1. amorphous As82Sr18 oxide: ML-r2SCAN (remark: a learned potential made the glass) ΔE_form -2.02 eV/atom
2. amorphous Si-Al-La-O-N (cation ratio Si:Al:La = 72:21:7, N/(N+O) = 0.35): ML-r2SCAN (remark: a learned potential made the glass) ΔE_form -2.29 eV/atom
3. amorphous YLaSiOx (Y:La:Si = 43:43:14): ML-r2SCAN (remark: a learned potential made the glass) ΔE_form -3.47 eV/atom
4. amorphous SiAlTaYOx (Si:Al:Ta:Y = 42:26:16:16): ML-r2SCAN (remark: a learned potential made the glass) ΔE_form -3.11 eV/atom
5. amorphous Si-La-Ta-O-N (cation ratio Si:La:Ta = 68:29:3, N/(N+O) = 0.17): ML-r2SCAN (remark: a learned potential made the glass) ΔE_form -2.81 eV/atom
6. amorphous Si77Mg23 oxynitride with 9% N: ML-r2SCAN (remark: a learned potential made the glass) ΔE_form -2.71 eV/atom
7. amorphous Ge–Si–Se–S (19 at.% Ge, 8 at.% Si, 66 at.% Se and 7 at.% S): ML-r2SCAN+D3 (remark: a learned potential made the glass) ΔE_form -0.21 eV/atom
8. amorphous Y70Si21Ti9 oxynitride with 36% N: ML-r2SCAN (remark: a learned potential made the glass) ΔE_form -2.77 eV/atom
9. amorphous Si–Sb–Te (35 at.% Si, 55 at.% Sb and 10 at.% Te): ML-r2SCAN+D3 (remark: a learned potential made the glass) ΔE_form 0.05 eV/atom
10. amorphous Si77La23 oxynitride with 37% N: ML-r2SCAN (remark: a learned potential made the glass) ΔE_form -2.36 eV/atom
11. amorphous Ge–As–Se (38 at.% Ge, 13 at.% As and 49 at.% Se): ML-r2SCAN+D3 (remark: a learned potential made the glass) ΔE_form -0.10 eV/atom
12. amorphous Sb21Si16As29S34: ML-r2SCAN+D3 (remark: a learned potential made the glass) ΔE_form -0.23 eV/atom
13. amorphous Ge–As–Se (17 at.% Ge, 18 at.% As and 65 at.% Se): ML-r2SCAN+D3 (remark: a learned potential made the glass) ΔE_form -0.10 eV/atom
14. amorphous Ge–As–Te–Se (20 at.% Ge, 37 at.% As, 17 at.% Te and 26 at.% Se): ML-r2SCAN+D3 (remark: a learned potential made the glass) ΔE_form 0.02 eV/atom
15. amorphous Si86Sc14 oxynitride with 32% N: ML-r2SCAN (remark: a learned potential made the glass) ΔE_form -2.33 eV/atom
16. amorphous Ge6Ga6Te66Se22: ML-r2SCAN+D3 (remark: a learned potential made the glass) ΔE_form -0.01 eV/atom
17. amorphous SiLaAlOx (Si:La:Al = 87:11:2): ML-r2SCAN (remark: a learned potential made the glass) ΔE_form -3.01 eV/atom
18. amorphous GaMgAlOx (Ga:Mg:Al = 60:25:15): ML-r2SCAN (remark: a learned potential made the glass) ΔE_form -2.50 eV/atom
19. amorphous SrSiTaOx (Sr:Si:Ta = 57:27:16): ML-r2SCAN (remark: a learned potential made the glass) ΔE_form -3.18 eV/atom
20. amorphous La-Si-O-N (cation ratio La:Si = 64:36, N/(N+O) = 0.23): ML-r2SCAN (remark: a learned potential made the glass) ΔE_form -2.95 eV/atom
21. amorphous Ga–Ge–Si–S (22 at.% Ga, 23 at.% Ge, 19 at.% Si and 36 at.% S): ML-r2SCAN+D3 (remark: a learned potential made the glass) ΔE_form -0.30 eV/atom
22. amorphous SiSrOx (Si:Sr = 97:3): ML-r2SCAN (remark: a learned potential made the glass) ΔE_form -2.93 eV/atom
23. amorphous Si47La31Al16Ta6 oxide: ML-r2SCAN (remark: a learned potential made the glass) ΔE_form -3.23 eV/atom
24. amorphous Ge–Si–Te–Se (41 at.% Ge, 12 at.% Si, 32 at.% Te and 15 at.% Se): ML-r2SCAN+D3 (remark: a learned potential made the glass) ΔE_form 0.02 eV/atom